Estimated by a model fitted to DFT

surrogate DFT-HSE06 gives Al on Hf's site next to Se on O's site in HfO2 [Pca21] a binding energy of the complex for Al_Hf⁻ + Se_O⁰ → (Al_Hf-Se_O)⁻ (energy released on pairing) of 1.09 eV.